Estimated by a model fitted to DFT

estimated HSE06 hybrid DFT run on monoclinic HfO₂ in P2₁/c, hafnium-site magnesium paired with hafnium-site manganese finished: pair binding energy for (Mg(Hf)–Mn(Hf))⁴⁻ formed from Mg(Hf)²⁻ + Mn(Hf)²⁻ (positive if bound) = -0.76 eV
ML-predicted HSE06 hybrid DFT run on 4H-SiC, carbon-site rhenium paired with the hydrogen interstitial finished: pair binding energy for (Re(C)–Hᵢ)⁻ formed from Re(C)⁰ + Hᵢ⁻ (positive if bound) = 1.07 eV
surrogate HSE06 hybrid DFT run on wurtzite AlN in P63mc, As on N's site next to Fe on Al's site finished: pair binding energy for (As(N)–Fe(Al))²⁺ formed from As(N)²⁺ + Fe(Al)⁰ (positive if bound) = 1.22 eV
ML-HSE06 hybrid DFT run on θ-Al₂O₃, aluminum-site hafnium paired with the manganese interstitial finished: pair binding energy for (Hf(Al)–Mnᵢ)³⁺ formed from Hf(Al)⁺ + Mnᵢ²⁺ (positive if bound) = -1.07 eV
ML-predicted HSE06 hybrid DFT run on hexagonal GaN, gallium-site molybdenum paired with gallium-site scandium finished: pair binding energy for (Mo(Ga)–Sc(Ga))⁺ formed from Mo(Ga)⁺ + Sc(Ga)⁰ (positive if bound) = 0.14 eV